Learned estimates of DFT results for possibly hypothetical materials.

| Crystal | Symmetry | System | Theory | Remark | Result |
|---|---|---|---|---|---|
| orthorhombic TiFr2H4F | No. 58 | - | ML-r²SCAN+U+rVV10 | - | ΔEf -0.95 eV atom⁻¹ |
| monoclinic Mg5In10Pd3Rh6 intermetallic | No. 6 | - | ML-r2SCAN meta-GGA | - | room-temperature resistivity 19.6 μΩ·cm |
| PbZrO3–Ba0.5Sr0.5ZrO3 heterointerface on SrZrO3(001) | - | - | an ML model of a dielectric-dependent hybrid + SOC | this method failed a lab check | ΔEv (PbZrO3 relative to Ba0.5Sr0.5ZrO3) 1.20 eV |
| Cu(OH)F | P21/c | (100) surface, from the bulk band edges | ML-HSE06 hybrid DFT | - | valence band maximum below the vacuum level 7.36 eV |
| monoclinic tungsten molybdenum sulfide WMoS8 | No. 7 | - | ML-r²SCAN+rVV10 | - | average lattice thermal conductivity κL at 300 K without isotope scattering (Boltzmann transport equation, r2SCAN) 8.1 W m-1 K-1 |
| hexagonal PtSn(10-10) on an orthorhombic AlGaN2(010) [wurtzite (10-10)] substrate | - | - | ML-r²SCAN+rVV10 with HSE06 band edges | this method failed a lab check | n-type SBH 2.18 eV |
| MgInO(BO3) | Pnma | (101) surface | ML-r2SCAN meta-GGA | - | E_surf 1.16 J m-2 |
| BiZnC2NH8S4 | P21 | - | ML-HSE06 with spin-orbit coupling where it matters, averaged at 300 K | - | average effective mass of holes with the HSE06 hybrid functional 1.76 m_e |
| Na4CeO4 | Pmmm | - | ML-HSE06 hybrid DFT | - | estimated electronic band gap 3.78 eV |
| Na2AlZn4InO8 | P2/c | - | ML-HSEsol | - | ΔEf -1.88 eV atom⁻¹ |
| (SiO2)0.639(Ta2O5)0.279(B2O3)0.082 glass | - | - | ML-r²SCAN+rVV10 | a learned potential made the glass | Young's modulus E 67 GPa |
| rhombohedral In3BrF2 | No. 146 | carriers: holes | ML-HSE06 with spin-orbit coupling where it matters, averaged at 300 K | - | average effective mass of holes with the HSE06 hybrid functional 0.89 m_e |